Q: What does ML-HSE06 give for Na$_{2}$CuP$_{2}$O$_{7}$ (P$\bar{4}$2$_{1}$m)?
A: The estimated band gap E$_{g}$ is 3.99 eV.

Task: estimate the ML-HSE06 result for Mn$_{2}$ZrSe$_{6}$ (C2/m).
Answer: estimated band gap E$_{g}$ 0.00 eV

Task: estimate the ML-HSE06 result for PtSnIrS$_{6}$ (P4$_{2}$nm).
Answer: estimated band gap E$_{g}$ 0.20 eV

Q: What does ML-HSE06 give for RbLiRuCl6 (Pc)?
A: The estimated band gap E$_{g}$ is 1.73 eV.

Q: What does ML-HSE06 give for CaMgCoF6 (P-31c)?
A: The estimated band gap E$_{g}$ is 5.34 eV.

Task: estimate the ML-GW (G₀W₀@r2SCAN) result for Tl$_{2}$HfTe$_{3}$ (P$\bar{1}$).
Answer: estimated band gap E$_{g}$ 1.03 eV

Q: What does ML-HSE06 give for Cs$_{2}$TeOF$_{6}$ (Cc)?
A: The estimated band gap E$_{g}$ is 5.26 eV.

Task: estimate the ML-HSE06 result for Bi$_{2}$SbSe$_{3}$ (P$\bar{3}$m1).
Answer: estimated band gap E$_{g}$ 0.00 eV